Compound & Functional & Valence-band edge of the film above that of the substrate [eV] \\
\hline
R-3m CuInO2(11-20) on P31c Si3N4(10-10) & ML-r2SCAN+rVV10 with HSE06 band edges & 0.43 \\